A fitted model's guesses for possibly hypothetical materials

[ML-r2SCAN with HSE06's shift] amorphous Si81Co8Zr7Ca4 oxynitride with 77% N (remark: a learned potential made the glass; this method failed a lab check): estimated band gap energy by the Tauc method = 3.65 eV
[ML-r2SCAN with HSE06's shift] Zr₀.₅₅Hf₀.₃₆Ba₀.₀₉O₀.₇₆₄N₀.₇₆₄ glass (remark: a learned potential made the glass; this method failed a lab check): estimated band gap energy by the Tauc method = 3.05 eV
[ML-r2SCAN with HSE06's shift] Zr₀.₆₇Hf₀.₃₃O₁.₃₅₇N₀.₄₂₉ glass (remark: a learned potential made the glass; this method failed a lab check): estimated band gap energy by the Tauc method = 3.57 eV
[ML-r2SCAN with HSE06's shift] Ga₁₄Se₅₂Sb₃₄ glass (remark: a learned potential made the glass; this method failed a lab check): estimated band gap energy by the Tauc method = 1.22 eV
[ML-r2SCAN with HSE06's shift] 32.6Al₂O₃–22.5B₂O₃–27.9SiO₂–17.1ZrO₂ glass (mol%) (remark: a learned potential made the glass; this method failed a lab check): estimated band gap energy by the Tauc method = 5.79 eV
[ML-r2SCAN with HSE06's shift] 50.4Al₂O₃–22.6SiO₂–22.6ZrO₂–4.5HfO₂ glass (mol%) (remark: a learned potential made the glass; this method failed a lab check): estimated band gap energy by the Tauc method = 5.67 eV
[ML-r2SCAN with HSE06's shift] amorphous Si46Al28Co26 oxynitride with 22% N (remark: a learned potential made the glass; this method failed a lab check): estimated band gap energy by the Tauc method = 4.30 eV
[ML-r2SCAN with HSE06's shift] W₀.₄₂Ba₀.₃Hf₀.₂₈O₀.₅₆N₁.₀₄ glass (remark: a learned potential made the glass; this method failed a lab check): estimated band gap energy by the Tauc method = 3.02 eV
[ML-r2SCAN with HSE06's shift] amorphous Ge37Te60Se3 (remark: a learned potential made the glass; this method failed a lab check): estimated band gap energy by the Tauc method = 0.44 eV
[ML-r2SCAN with HSE06's shift] Ge₁₉Te₂₈S₂₅Se₂₈ glass (remark: a learned potential made the glass; this method failed a lab check): estimated band gap energy by the Tauc method = 1.20 eV
[ML-r2SCAN with HSE06's shift] amorphous Cr55P32Al13 oxynitride with 55% N (remark: a learned potential made the glass; this method failed a lab check): estimated band gap energy by the Tauc method = 3.27 eV
[ML-r2SCAN with HSE06's shift] amorphous Y65B27Al8 oxide (remark: a learned potential made the glass; this method failed a lab check): estimated band gap energy by the Tauc method = 5.82 eV
[ML-r2SCAN with HSE06's shift] Ge₂₉Ga₂₉Te₂₀Se₂₂ glass (remark: a learned potential made the glass; this method failed a lab check): estimated band gap energy by the Tauc method = 0.86 eV
[ML-r2SCAN with HSE06's shift] Ge₆₄Te₃₆ glass (remark: a learned potential made the glass; this method failed a lab check): estimated band gap energy by the Tauc method = 0.33 eV
[ML-r2SCAN with HSE06's shift] In₂₀Se₅₇Te₂₃ glass (remark: a learned potential made the glass; this method failed a lab check): estimated band gap energy by the Tauc method = 0.94 eV
[ML-r2SCAN with HSE06's shift] Zr₀.₈₉Si₀.₁₁O₀.₉₁₈N₀.₇₂₁ glass (remark: a learned potential made the glass; this method failed a lab check): estimated band gap energy by the Tauc method = 3.20 eV